WIr3/CdZnTe2 (001) contact by ML-r2SCAN with HSE06 band edges (remark: this method failed a lab check) → electron barrier 0.96 eV
Zr2Ga on β-Ga2O3(-201) by ML-r2SCAN with HSE06 band edges (remark: this method failed a lab check) → electron barrier -0.24 eV
Ta3Sb/AlN (000-1) contact by ML-r2SCAN with HSE06 band edges (remark: this method failed a lab check) → electron barrier 2.21 eV
Ta3Sn/AlSb (001) contact by ML-r2SCAN with HSE06 band edges (remark: this method failed a lab check) → electron barrier 1.02 eV
Ti5Sn3/H-terminated diamond (111) contact by ML-r2SCAN with HSE06 band edges (remark: this method failed a lab check) → electron barrier 4.84 eV
H on O-terminated diamond(110) by ML-r2SCAN with HSE06 band edges (remark: this method failed a lab check) → electron barrier 3.60 eV
LuB2/AlGaN2 (10-10) contact by ML-r2SCAN with HSE06 band edges (remark: this method failed a lab check) → electron barrier 1.70 eV
IrSn on GaN(10-10) by ML-r2SCAN with HSE06 band edges (remark: this method failed a lab check) → electron barrier 1.33 eV
RhGa/4H-SiC (000-1) contact by ML-r2SCAN with HSE06 band edges (remark: this method failed a lab check) → electron barrier 1.42 eV
Nb4N5/Si (100) contact, with segregated Ca by ML-r2SCAN with HSE06 band edges (remark: this method failed a lab check) → electron barrier 0.40 eV
ScAu on CdZnTe2(110) by ML-r2SCAN with HSE06 band edges (remark: this method failed a lab check) → electron barrier 0.36 eV
TiNi2Ga/InGaAs2 (110) contact by ML-r2SCAN with HSE06 band edges (remark: this method failed a lab check) → electron barrier -0.25 eV
VIr3 on GaN(0001) by ML-r2SCAN with HSE06 band edges (remark: this method failed a lab check) → electron barrier 1.53 eV
Nb2Se3/3C-SiC (110) contact by ML-r2SCAN with HSE06 band edges (remark: this method failed a lab check) → electron barrier 0.37 eV
Ni2B/Ge (100) contact by ML-r2SCAN with HSE06 band edges (remark: this method failed a lab check) → electron barrier 0.59 eV
Ni2B/Si (110) contact by ML-r2SCAN with HSE06 band edges (remark: this method failed a lab check) → electron barrier 0.53 eV
Ag/GaN (000-1) contact by ML-r2SCAN with HSE06 band edges (remark: this method failed a lab check) → electron barrier 2.51 eV
MgGa2/AlN (0001) contact by ML-r2SCAN with HSE06 band edges (remark: this method failed a lab check) → electron barrier 2.58 eV
LaGe/6H-SiC (0001) contact by ML-r2SCAN with HSE06 band edges (remark: this method failed a lab check) → electron barrier 0.77 eV
LaOs2/AlN (10-10) contact by ML-r2SCAN with HSE06 band edges (remark: this method failed a lab check) → electron barrier 2.87 eV
ScNiSi/3C-SiC (110) contact by ML-r2SCAN with HSE06 band edges (remark: this method failed a lab check) → electron barrier 0.55 eV
TiAl3/Si (100) contact by ML-r2SCAN with HSE06 band edges (remark: this method failed a lab check) → electron barrier 0.30 eV
WIr3/Ge (111) contact by ML-r2SCAN with HSE06 band edges (remark: this method failed a lab check) → electron barrier 0.64 eV
ScNi2/InP (110) contact by ML-r2SCAN with HSE06 band edges (remark: this method failed a lab check) → electron barrier 0.18 eV